Machine-learning estimates, not calculations

* HfB₂(0001) (P6/mmm)/ZnO(10-10) (P6₃mc): ML-estimated r²SCAN+rVV10 (remark: this method failed a lab check: work of separation) work of separation (WoS) 3.5 J/m^2
* CaNb₂O₄(100) (Pbcm)/InP(100) (F-43m): ML-estimated r²SCAN+rVV10 work of separation (WoS) 1.3 J/m^2
* NiGe(111)/Pd(111) interface: ML-estimated r²SCAN+rVV10 (remark: this method has passed no lab check, and failed one on pairs that react) interfacial cleavage energy 3.8 J/m^2
* Cmcm HfSi2(021) on Fm-3m Al(111): ML-estimated r²SCAN+rVV10 work of separation (WoS) 2 J/m^2
* Ni₃Si(111) (Pm-3m)/BN(111)B (F-43m): ML-estimated r²SCAN+rVV10 (remark: this method failed a lab check: work of separation) work of separation (WoS) 3.1 J/m^2
* I4mm Pb2ZrTiO6(100) [perovskite (110)] on F-43m NbRuSb(100): ML-estimated r²SCAN+rVV10 work of separation (WoS) 1.9 J/m^2
* TmAu(111) (Pm-3m)/SrMg₂As₂(10-11) (P-3m1): ML-estimated r²SCAN+rVV10 (remark: this method failed a lab check: work of separation) work of separation (WoS) 1.4 J/m^2
* diamond-type C(110)/Sc(0001) interface: ML-estimated r²SCAN+rVV10 (remark: this method failed its lab check) interfacial cleavage energy 5.3 J/m^2
* CoPt(100) (P4/mmm)/TiSi₂(021) (Cmcm): ML-estimated r²SCAN+rVV10 work of separation (WoS) 4.7 J/m^2
* Ti₅Si₄(001) (P4₁2₁2)/V₃B₂(100) (P4/mbm): ML-estimated r²SCAN+rVV10 work of separation (WoS) 5 J/m^2
* BaCl₂(001) (Pnma)/TlErS₂(0001) (R-3m): ML-estimated r²SCAN+rVV10 work of separation (WoS) 0.2 J/m^2
* Fm-3m Co2MnGe(100) on P42/mnm ZnSb2O6(100): ML-estimated r²SCAN+rVV10 (remark: this method failed a lab check: work of separation) work of separation (WoS) 2.9 J/m^2
* LaMg(110) (Pm-3m)/ZnWO₄(110) (P2/c): ML-estimated r²SCAN+rVV10 (remark: this method failed a lab check: work of separation) work of separation (WoS) 2.7 J/m^2
* DyH₂(111) (Fm-3m)/CoGa₃(001) (P4₂/mnm): ML-estimated r²SCAN+rVV10 work of separation (WoS) 2 J/m^2
* YNi₂(110) (Fd-3m)/Sr₄P₂O(001) (I4/mmm): ML-estimated r²SCAN+rVV10 (remark: this method failed a lab check: work of separation) work of separation (WoS) 1.7 J/m^2
* ScS(100) (Fm-3m)/TlSbTe₂(11-20) (R-3m): ML-estimated r²SCAN+rVV10 (remark: this method failed a lab check: work of separation) work of separation (WoS) 0.6 J/m^2